Machine-learning estimates, not calculations

estimated HSE06 gives Y in place of one Hf atom next to a Cu interstitial in Hf0.5Zr0.5O2 in hafnia's polar orthorhombic form, with Hf and Zr in alternate (001) planes a binding energy (positive if they attract) (Y_Hf(-1) + Cu_i(+2) → Y_Hf–Cu_i(+1)) of 0.43 eV.

surrogate HSE06 predicts that Si on Ga's site next to interstitial Cu in In0.5Ga0.5As, with In and Ga in alternate (001) planes (the real alloy is mostly random) has a neutral-state association energy of -0.29 eV.

ML-HSE06 gives the Y-on-Hf substitution and interstitial O on neighbouring sites in monoclinic HfO2 (P21/c) (remark: shallow levels aren't counted) an energy of the 0/-1 transition below the conduction band bottom of 4.48 eV.

estimated HSE06 predicts that a nearest-neighbor pair of Sn substituting for B and C in place of one B atom in zinc-blende BAs (remark: shallow levels aren't counted) has a ε(+1/0) − E_V of 1.1 eV.

ML-predicted HSE06 gives substitutional N on the O sublattice beside Al replacing a Ga atom in monoclinic Ga2O3 a complex binding energy, Al_Ga(0) + N_O(0) → Al_Ga–N_O(0) of -0.21 eV.

ML-predicted r2SCAN predicts that interstitial palladium diffusion in Y3Al5O12 (Ia-3d) (garnet, charge +1) has a migration barrier of 0.5 eV.

surrogate HSE06 gives the K_Si-Cu_i pair in α-quartz SiO2 a pair binding energy (K_Si(+1) + Cu_i(+2) → K_Si–Cu_i(+3)) of 0.28 eV.

estimated HSE06 predicts that the first-neighbour pair formed by the Be-on-Ga substitution and As substituting for Ga in zinc-blende GaP has a binding energy in the neutral charge state of 1.63 eV.

ML-predicted HSE06 gives substitutional S on the Si sublattice next to interstitial Li in SiGe, ordered as zinc blende (the real alloy is random) a binding energy associated with S_Si(0) + Li_i(+1) + e⁻ → S_Si–Li_i(0) of 0.58 eV.

ML-estimated HSE06 predicts that a single Te atom replacing C adjacent to a vacant Si site in 4H-SiC has a pair binding energy (Te_C(+2) + v_Si(-2) → Te_C–v_Si(0)) of 5.69 eV.

ML-predicted HSE06 predicts that a complex of a Li_Ge substitution and strontium substituting for germanium in quartz-type GeO2 has a binding energy (positive if they attract) (Li_Ge(0) + Sr_Ge(0) → Li_Ge–Sr_Ge(0)) of 3.73 eV.

ML-DFT-HSE06 gives a pair made of a vanadium interstitial and a F substitutional on O in c-In2O3 a complex binding energy (energy released on pairing) for Fermi level at the conduction band minimum of -0.29 eV.

surrogate HSE06 predicts that a nearest-neighbor pair of a Ni interstitial and Ni in place of one La atom in hexagonal La2O3 has a binding energy (positive if they attract) (Ni_La(-2) + Ni_i(0) → Ni_La–Ni_i(-2)) of 1.04 eV.

estimated HSE06 predicts that the Mg_Si-F_i complex in sinoite (Si2N2O) has a binding energy for Mg_Si(-2) + F_i(-1) → Mg_Si–F_i(-3) of -0.75 eV.

ML-estimated HSE06 gives the complex formed by substitutional sulfur and substitutional vanadium in Ge (germanium) a binding energy Eb for neutral defects (energy released on pairing) of 1.63 eV.

ML-estimated HSE06 predicts that F occupying one O site and one P atom in place of a host In atom side by side in InGaZnO4 (P2/m) (an ordered alloy) (remark: shallow levels aren't counted) has an energy of the +3/+1 transition above the valence band top of 2.42 eV.